Surrogate-model predictions

Task: estimate the ML-predicted r²SCAN+rVV10 result for the Pd₂₀Te₇ (11-20) (R-3)/NbSi₂ (10-10) (P6₂22) interface.
Answer: work of separation 3.2 J/m²

Task: estimate the ML-predicted r²SCAN+rVV10 result for Zn (0001) bonded to W₂B (101) (CuAl2 type) (remark: this method has passed no lab check, and failed one on pairs that react).
Answer: work of separation 3.2 J/m²

Task: estimate the ML-predicted r²SCAN+rVV10 result for the SiO₂ (001) (P4₁2₁2)/ScAlN₂ (010) (Pmc2₁) [wurtzite (10-10)] interface.
Answer: work of separation 2.8 J/m²

Q: What does ML-predicted r²SCAN+rVV10 give for the SrMg (100) (Pm-3m)/GaGeTe (0001) (R-3m) interface (remark: this method failed a lab check: work of separation)?
A: The work of separation is 1.1 J/m².

Q: What does ML-predicted r²SCAN+rVV10 give for the Sb (0001) (R-3m)/TiRe (100) (Pm-3m) interface?
A: The work of separation is 2.7 J/m².

Task: estimate the ML-predicted r²SCAN+rVV10 result for Pm-3m TbZn(110) on P4/mbm Hf3Si2(110).
Answer: work of separation 3.1 J/m²

Q: What does ML-predicted r²SCAN+rVV10 give for the CoPt (101) (P4/mmm)/YbIn (111) (Pm-3m) interface?
A: The work of separation is 3 J/m².

Task: estimate the ML-predicted r²SCAN+rVV10 result for Pnma IrGe(011) on F-43m NbRuSb(110) (remark: this method failed a lab check: work of separation).
Answer: work of separation 2.8 J/m²

Task: estimate the ML-predicted r²SCAN+rVV10 result for Na (110) bonded to Si₂N₂O (110) (sinoite type) (remark: this method failed its lab check).
Answer: work of separation 1.5 J/m²

Task: estimate the ML-predicted r²SCAN+rVV10 result for the NiSb (0001) (P6₃/mmc)/FeNi₃ (111) (Pm-3m) interface.
Answer: work of separation 3.6 J/m²

Q: What does ML-predicted r²SCAN+rVV10 give for the Y₂Ge₂O₇ (001) (P4₃2₁2)/TmN (100) (Fm-3m) interface?
A: The work of separation is 1.2 J/m².

Q: What does ML-predicted r²SCAN+rVV10 give for the CuAu₃ (110) (Pm-3m)/YSi₂ (103) (I4₁/amd) interface?
A: The work of separation is 2.3 J/m².